Compound  Theory  n-type SBH [eV]
Al3Sc(111) on La2O3(0001)  ML-r²SCAN+rVV10 with HSE06 band edges  1.5